Machine-learning estimates, not calculations

ML-predicted r²SCAN+rVV10 gives a cubic TaN(100)/WB2(0001) junction a work of separation of 4.08 J/m². ML-predicted r²SCAN+rVV10 gives a LaNi2(110)/GdGaO3(100) junction (remark: this method failed a lab check: work of separation) a work of separation of 2.21 J/m². ML-predicted r²SCAN+rVV10 gives I4/mmm Th2N2Te(101) on Pnma BaCu2S2(101) a work of separation of 1.11 J/m². ML-predicted r²SCAN+rVV10 gives Y(0001) on Ti-ended Ti2GaC(0001) (211 MAX structure) (remark: this method has passed no lab check, and failed one on pairs that react) a work of separation of 3.02 J/m².